Formula & Symmetry & Functional & αs (opaque sample) [%] \\
\hline
Sr2RhIrN2 & Pmmm & ML-DFT (r2SCAN) & 43 \\
In3ZnSn2 & Cmmm & ML-DFT (r2SCAN) & 11 \\